Machine-learning estimates, not calculations

Q: What does ML-estimated r²SCAN+rVV10 give for an orthorhombic TlF3(101)/cubic CeO2(111) stack?
A: The interfacial work of separation is 1.5 J/m2.

Task: estimate the ML-estimated r²SCAN+rVV10 result for a cubic NiSi2(110)/hexagonal AuSn(0001) stack.
Answer: interfacial work of separation 1.9 J/m2